| crystal | space group | method | transverse sound speed [km/s] |
|---|---|---|---|
| monoclinic Zr₄Ni₂Al₅ | P2/m, No. 10 | ML-DFT (r2SCAN) | 3.47 |
| tetragonal Ge₃SnS₄ | I4̄2m, No. 121 | ML-DFT (r2SCAN) | 1.96 |